Output of a DFT surrogate for possibly hypothetical materials (not first-principles results).

Compound  Space group  Theory  Result
strontium sulfite  P2₁/c  ML-r2SCAN  high-frequency dielectric constant ε_∞ (r2SCAN) 2.87
V₂₄ScBi₇O₇₂  C2  ML-HSE06  electronic contribution to the dielectric constant 3.99
Li2SiGe3S7  Pmn21  ML-r2SCAN  high-frequency dielectric constant ε_∞ (r2SCAN) 5.91
AlSmLa₂O₆  P2₁/c  ML-r2SCAN  electronic contribution to the dielectric constant 4.43